Estimates for ideal, clean interfaces

Pm-3m YMg(110) on C2/m Pt3Si(110) by surrogate r2SCAN+rVV10 → separation work 3.78 J/m^2
Pm-3m TlBr(100) covered by C2/c Ba₂ZnO₃(001) by surrogate r2SCAN+rVV10 → separation work 0.62 J/m^2
R-3 ZnPtF₆(01-12) covered by Pnma NdGaO₃(001) by surrogate r2SCAN+rVV10 → separation work 1.4 J/m^2
Fm-3m NiSi₂(111) covered by P4/mmm PdHg(110) by surrogate r2SCAN+rVV10 → separation work 2.14 J/m^2
Cmcm ZrSi2(021) on Pnma Co2Si(101) by surrogate r2SCAN+rVV10 → separation work 4.32 J/m^2
Fm-3m Au(100) covered by P2₁/m ZrTe₃(10-1) by surrogate r2SCAN+rVV10 → separation work 1.2 J/m^2
P-31m Ta2N(11-2-1) on P6/mmm TaB2(0001) by surrogate r2SCAN+rVV10 → separation work 5.07 J/m^2
Fd-3m YNi₂(100) covered by I4₁md TaP(001) by surrogate r2SCAN+rVV10 → separation work 3.91 J/m^2
P4/mmm MnPd(110) covered by Cmcm Pd₃S(111) by surrogate r2SCAN+rVV10 → separation work 2.89 J/m^2
P4/mmm FePt(001) on P-3m1 MgI2(0001) by surrogate r2SCAN+rVV10 (remark: this method failed a lab check: work of separation) → separation work 0.3 J/m^2
R-3m RbHoSe₂(10-14) covered by Pnnm RuSb₂(110) by surrogate r2SCAN+rVV10 → separation work 0.48 J/m^2
Pm-3m LaB₆(111) covered by Fm-3m ZrB₁₂(111) by surrogate r2SCAN+rVV10 → separation work 3.68 J/m^2
I4mm Pb₂ZrTiO₆(100) [perovskite (110)] covered by F-43m VFeSb(110) by surrogate r2SCAN+rVV10 → separation work 1.97 J/m^2
P6/mmm LaZn5(0001) on P63mc GaN(10-10) by surrogate r2SCAN+rVV10 (remark: this method failed a lab check: work of separation) → separation work 2 J/m^2
Be(0001)/LiAlO₂(100) interface by surrogate r2SCAN+rVV10 (remark: this method failed a lab check: a work of adhesion's change between two substrates) → ideal work of separation (W_sep) 0.45 J/m^2
CuZn(110)/Re-terminated ReB₂(0001) interface by surrogate r2SCAN+rVV10 (remark: this method has passed no lab check, and failed one on pairs that react) → ideal work of separation (W_sep) 3.95 J/m^2
Cmcm Pd₃Te₂(110) covered by R32 Ni₃S₂(10-11) by surrogate r2SCAN+rVV10 → separation work 1.22 J/m^2
P6/mmm LaZn₅(0001) covered by R-3m PdCoO₂(01-12) by surrogate r2SCAN+rVV10 → separation work 2.47 J/m^2
F-43m CuI(110) on R-3m KPrS2(10-14) by surrogate r2SCAN+rVV10 → separation work 0.44 J/m^2
Ca(111) on NiSi(011) (MnP structure) by surrogate r2SCAN+rVV10 (remark: this method has passed no lab check, and failed one on pairs that react) → ideal work of separation (W_sep) 2.65 J/m^2
Pm-3m K₃OI(100) covered by Pm-3m VIr₃(100) by surrogate r2SCAN+rVV10 (remark: this method failed a lab check: work of separation) → separation work 2.35 J/m^2
Pt(001) on NbSi2(0001) (C40 structure) by surrogate r2SCAN+rVV10 (remark: this method has passed no lab check, and failed one on pairs that react) → ideal work of separation (W_sep) 5.02 J/m^2
C2/c Cu₆Sn₅(100) covered by Fm-3m Al(111) by surrogate r2SCAN+rVV10 → separation work 1.61 J/m^2
F-43m SiC(111)A covered by C2/m NbSb₂(001) by surrogate r2SCAN+rVV10 (remark: this method failed a lab check: work of separation) → separation work 3.51 J/m^2
Pnnm Zr2Se(110) on Pm-3m LaPb3(100) by surrogate r2SCAN+rVV10 → separation work 2.14 J/m^2
Pm-3m Ca3SnO(110) on Pnma Ca3SiO(100) by surrogate r2SCAN+rVV10 → separation work 2.12 J/m^2
Hf(0001)/Li₂SiO₃(100) interface by surrogate r2SCAN+rVV10 (remark: this method failed a lab check: a work of adhesion's change between two substrates) → ideal work of separation (W_sep) 0.97 J/m^2
P63/mmc Nd(0001) on P6/mmm ThNi2(0001) by surrogate r2SCAN+rVV10 → separation work 3.19 J/m^2
I-42d CuPN₂(110) covered by P6₃/mmc Co(0001) by surrogate r2SCAN+rVV10 (remark: this method failed a lab check: work of separation) → separation work 2.46 J/m^2
Pnnm CuSe2(101) on P4/mmm NbIr(110) by surrogate r2SCAN+rVV10 → separation work 3.66 J/m^2
Pm-3m KTaO₃(110) covered by Pm-3m SrZrO₃(100) by surrogate r2SCAN+rVV10 → separation work 1.12 J/m^2
Ag(111)/RhSi(001) interface by surrogate r2SCAN+rVV10 (remark: this method has passed no lab check, and failed one on pairs that react) → ideal work of separation (W_sep) 2.12 J/m^2